1. monoclinic LiLa2AgS4 (space group Cm, no. 8): ML-G0W0 with spin-orbit coupling predicted band gap 2.5 eV
2. triclinic C7H5Cl2FP2O3 (space group P-1, no. 2): ML-HSE06 predicted band gap 5.0 eV
3. trigonal Ca4GaSb4 (space group P3m1, no. 156): ML-HSE06 predicted band gap 0.0 eV
4. BaAg7FeV7F48 (space group C2/m): ML-HSE06 predicted band gap 0.4 eV
5. orthorhombic Ba2Co4Si5 (space group Cmcm, no. 63): ML-HSE06 predicted band gap 0.0 eV
6. orthorhombic Cs2NaPuO5 (space group Immm, no. 71): ML-HSE06 predicted band gap 3.1 eV
7. Y2Zn(SO4)2(TeO3)2 (space group P-1): ML-HSE06 predicted band gap 5.7 eV
8. rhombohedral Ni(SeO4)2 (space group R3, no. 146): ML-HSE06 predicted band gap 2.2 eV
9. monoclinic SrAlBO4 (space group Cm, no. 8): ML-HSE06 with spin-orbit coupling predicted band gap 6.2 eV
10. orthorhombic LaH2Cl (space group Cmce, no. 64): ML-HSE06 predicted band gap 3.1 eV
11. monoclinic AsVO5 (space group C2/c, no. 15): ML-HSE06 predicted band gap 3.4 eV
12. monoclinic Ge2V4O9 (space group P2/c, no. 13): ML-HSE06 predicted band gap 1.6 eV
13. rhombohedral Pb3TeO6 (space group R-3, no. 148): ML-HSE06 predicted band gap 3.3 eV
14. orthorhombic NaBa3O2 (space group Cmcm, no. 63): ML-HSE06 predicted band gap 0.0 eV
15. CrSe(PO4)2 (space group P21/m): ML-HSE06 predicted band gap 1.4 eV
16. monoclinic ordered CaMg0.5Zn0.5AsCl (space group P21/m, no. 11): ML-HSE06 predicted band gap 2.1 eV
17. monoclinic Y2Ga9Sn3AuO21 (space group C2, no. 5): ML-HSE06 predicted band gap 3.0 eV
18. tetragonal ordered Mg0.5Hg0.25Cd0.25S (space group P-42m, no. 111): ML-HSE06 predicted band gap 2.5 eV
19. triclinic Nb3IBr2F18 (space group P1, no. 1): ML-HSE06 predicted band gap 4.3 eV
20. tetragonal Rb2UI2Cl4 (space group I4/mmm, no. 139): ML-HSE06 predicted band gap 3.1 eV
21. tetragonal Sr3YTe4 (space group P4/mmm, no. 123): ML-HSE06 predicted band gap 0.0 eV
22. rhombohedral Cs2Ta3Cl9 (space group R3m, no. 160): ML-GW (G0W0 from HSE06) predicted band gap 2.6 eV
23. triclinic AuUMo6Te6S2 (space group P1, no. 1): ML-HSE06 predicted band gap 0.2 eV
24. monoclinic K2CeNpTe4 (space group P2/m, no. 10): ML-HSE06 predicted band gap 2.1 eV